# ML estimates for known or invented materials (not simulated directly)

crystal; space group; method; result
calcium magnesium molybdenum sulfide CaMgMo₆S₈; P1̄, #2; ML-r2SCAN meta-GGA; ion-clamped dielectric constant 11
sodium sulfide NaS; P6̄m2, #187; ML-HSE06 hybrid DFT; ion-clamped dielectric constant 3.4
Ge1 Rb3 Se3; C2/m, #12; ML-r2SCAN meta-GGA; ε∞ (r2SCAN) 4.0
francium strontium cobalt oxide Fr₂SrCoO₄; P6̄2m, #189; ML-r²SCAN+U and HSE06; ion-clamped dielectric constant 3.7
VMoO5; P1; ML-r²SCAN+U and HSE06; ion-clamped dielectric constant 5.4
O5 S2 Sr1; Pbcn, #60; ML-r2SCAN meta-GGA; ion-clamped dielectric constant 2.7
Ag14 Br18 H1 Li3; Cm, #8; ML-r2SCAN meta-GGA; ε∞ (r2SCAN) 4.0
Ag1 Ge1 Li1 Se3; P2₁/c, #14; ML-HSE06 hybrid DFT; ion-clamped dielectric constant 5.9
mercury tin arsenide Hg₂SnAs₄; Pnma, #62; ML-r2SCAN meta-GGA; ion-clamped dielectric constant 16
lithium oxide Li₂O; P6₃/mmc, #194; ML-HSE06 hybrid DFT; ion-clamped dielectric constant 2.8
C8H19N2O2PS2; P-1; ML-r2SCAN meta-GGA; ion-clamped dielectric constant 2.7
tin titanium oxide SnTiO₄; I4̄m2, #119; ML-HSE06 hybrid DFT; ion-clamped dielectric constant 4.4
CH₂ClF; P2₁, #4; ML-HSE06 hybrid DFT; ion-clamped dielectric constant 2.2
lanthanum vanadium oxide La₃VO₆; Cmc2₁, #36; ML-HSE06, on the structure from r²SCAN; ion-clamped dielectric constant 4.1
manganese iron fluoride MnFe₃F₁₂; C2/c, #15; ML-r²SCAN and HSE06; ion-clamped dielectric constant 2.5
ScIn7P8; P-4m2; ML-r²SCANh; ion-clamped dielectric constant 9
Bi1 F2 O2 Sb1; Pnma, #62; ML-HSE06 hybrid DFT; ion-clamped dielectric constant 4.0
strontium lanthanum scandium oxide Sr₂LaScO₅; P2₁2₁2₁, #19; ML-r²SCANh; ion-clamped dielectric constant 3.8
Y2SiO5; P21/c; ML-r2SCAN meta-GGA; ion-clamped dielectric constant 3.5
lanthanum thulium sulfide LaTm₃S₆; P4₂/mnm, #136; ML-r2SCAN meta-GGA; ion-clamped dielectric constant 6.2
C12H32CaO19; C2; ML-r2SCAN meta-GGA; ε∞ (r2SCAN) 2.3
ordered Ba₀.₁₂₅Sr₀.₈₇₅Al₁.₇₅Ga₀.₂₅O₆; C2, #5; ML-HSE06, on the structure from r²SCAN; ion-clamped dielectric constant from the HSE06 hybrid functional 2.7
gallium lead oxide GaPbO₄; C2, #5; ML-HSE06 hybrid DFT; ion-clamped dielectric constant 4.9
double perovskite Ba₂LuRuO₆; -; ML-r²SCAN and HSE06; ion-clamped dielectric constant 5.2